# Predictions of a model fitted to DFT (not first-principles results)

monoclinic BiAuS2 in C2/c, monoclinic by ML-hybrid DFT (HSE06) → high-frequency dielectric constant 8
monoclinic KLiPoO3 in P2_1/m, monoclinic by ML-DFT (r2SCAN) → formation enthalpy -1.5 eV atom⁻¹
P42/mnm CrO2(110) on P63mc GaN(0001)A by ML-r2SCAN+rVV10 with HSE06 band edges (remark: this method failed a lab check) → n-type SBH 1.6 eV
amorphous Si0.7Hf0.3O2.15 deposited on GaN by ML-r2SCAN with hybrid band edges (remark: a learned potential made the glass; this method failed a lab check) → band offset CBM(Si0.7Hf0.3O2.15) − CBM(GaN) 3.5 eV
tetragonal Ca2TeAt2 in P-4m2, tetragonal by ML-r2SCAN+rVV10 → formation enthalpy -1.6 eV atom⁻¹
triclinic ordered BaMgSi0.5Sn1.5Se6 in P-1, triclinic by ML-DFT (r2SCAN) → electron effective mass m* 0.6 mₑ
a-La0.55Mg0.45O1.275 by ML-r2SCAN+rVV10 (remark: a learned potential made the glass) → mass density 5.2 g cm⁻³
Cd2SnGeP4 in I-4, Ga on Cd's site by ML-hybrid DFT (HSE06) (remark: further charges may be stable) → (+1/0) level relative to the valence band maximum 1.4 eV
a-Si0.59Hf0.36Sn0.05O2 by ML-r2SCAN+rVV10 (remark: a learned potential made the glass) → Young's modulus of elasticity 80 GPa
CoAl (110)–calcite-type CaCO3 (10−14) interface by ML-r2SCAN+rVV10 with HSE06 band edges → n-type SBH 3.5 eV
YB12/InP (100) metal-semiconductor junction by ML-DFT (r2SCAN) → interfacial energy per unit area (γ_int) 1.4 J m-2
trigonal C14H12N4O4 in P3, trigonal by ML-r2SCAN+rVV10 → electron effective mass m* 6 mₑ
tetragonal V3Sn4 in I4/mmm, tetragonal by ML-DFT (r2SCAN) → estimated energy band gap 0.0 eV
monoclinic K2Co3V2O8(OH)2 in C2/m, monoclinic by ML-r2SCAN+U → shear modulus G 33 GPa
amorphous Bi30Se49Te21 by ML-DFT (r2SCAN) (remark: a learned potential made the glass) → static dielectric constant 30
tetragonal Sc4GeCAs in I4mm, tetragonal, (Sc_Ge + Ge_Sc) defect complex, charge: 0 by ML-DFT (r2SCAN) → formation energy of a pair of neighbouring anti-site defects 4.6 eV